Values estimated by a neural network for possibly hypothetical materials (not first-principles results):

We ran ML-r2SCAN meta-GGA on a (120)-oriented surface of ordered Ga₀.₂Al₀.₈Sb in I-4 and found that its valence band maximum below the vacuum level is 5.0 eV.
When a (110)-oriented surface of Cs₂Cu₂GeS₄ in Ibam is calculated with ML-r2SCAN meta-GGA, the valence band maximum below the vacuum level is 3.4 eV.